Machine-learning estimates, not calculations

With ML-DFT-HSE06, we obtain for a defect pair of interstitial Cu and interstitial Fe in rock-salt magnesium monoxide a pair binding energy for (Cu$_{\mathrm{i}}$-Fe$_{\mathrm{i}}$)$^{-}$ from Cu$_{\mathrm{i}}^{-}$ + Fe$_{\mathrm{i}}^{0}$ (positive if bound) of 0.72 eV. With ML-DFT-HSE06, we obtain for a defect pair of S replacing Te and Zr replacing Zn in sphalerite zinc telluride a pair binding energy for (S$_{\mathrm{Te}}$-Zr$_{\mathrm{Zn}}$)$^{2+}$ from S$_{\mathrm{Te}}^{0}$ + Zr$_{\mathrm{Zn}}^{2+}$ (positive if bound) of 0.11 eV. Calculations on a defect pair of Ag replacing Al and a N vacancy in wurtzite aluminium nitride [P6$_3$mc, No. 186] with ML-predicted DFT-HSE06 yield a pair binding energy for (Ag$_{\mathrm{Al}}$-V$_{\mathrm{N}}$)$^{2+}$ from Ag$_{\mathrm{Al}}^{0}$ + V$_{\mathrm{N}}^{2+}$ (positive if bound) of 2.85 eV. With surrogate DFT-HSE06, we obtain for a defect pair of Na replacing Hf and Sr replacing Hf in ferroelectric orthorhombic hafnium(IV) oxide a pair binding energy for (Na$_{\mathrm{Hf}}$-Sr$_{\mathrm{Hf}}$)$^{-}$ from Na$_{\mathrm{Hf}}^{-}$ + Sr$_{\mathrm{Hf}}^{0}$ (positive if bound) of 1.25 eV. With surrogate DFT-HSE06, we obtain for a defect pair of As replacing Ge and Be replacing Ge in zinc-blende Si$_{0.5}$Ge$_{0.5}$ [F$\bar{4}$3m, No. 216] (an ordered alloy) a pair binding energy for (As$_{\mathrm{Ge}}$-Be$_{\mathrm{Ge}}$)$^{-}$ from As$_{\mathrm{Ge}}^{+}$ + Be$_{\mathrm{Ge}}^{2-}$ (positive if bound) of 0.59 eV. Calculations on a defect pair of Al replacing Si and Au replacing C in 4H-carborundum [P6$_3$mc, No. 186] with estimated DFT-HSE06 yield a pair binding energy for (Al$_{\mathrm{Si}}$-Au$_{\mathrm{C}}$)$^{-}$ from Al$_{\mathrm{Si}}^{-}$ + Au$_{\mathrm{C}}^{0}$ (positive if bound) of 0.61 eV. With surrogate DFT-HSE06, we obtain for Ca on Si's site next to interstitial Cu in alpha-quartz SiO2 [P3221] a pair binding energy for (Ca$_{\mathrm{Si}}$-Cu$_{\mathrm{i}}$)$^{3-}$ from Ca$_{\mathrm{Si}}^{2-}$ + Cu$_{\mathrm{i}}^{-}$ (positive if bound) of -0.25 eV. With ML-DFT-HSE06, we obtain for a defect pair of Mg replacing Hf and interstitial Na in ordered Hf$_{0.5}$Zr$_{0.5}$O$_2$ [Pc, No. 7] (an ordered alloy) a pair binding energy for Fermi level at the host's own trapped hole's level (positive if bound) of 0.24 eV.